Estimates for ideal, clean interfaces

When ZrS (001) (P4/nmm) grown on NbN (100) (Fm-3m) is calculated with estimated r2SCAN+rVV10, the work of separation is 1 J/m².